Values estimated by a neural network for possibly hypothetical materials (not simulated directly)

| formula | space group | system | method | E$_{ads}$(H) from r2SCAN [eV] |
|---|---|---|---|---|
| CoPtSi | I4mm | (100) surface | ML-r2SCAN meta-GGA | -0.47 |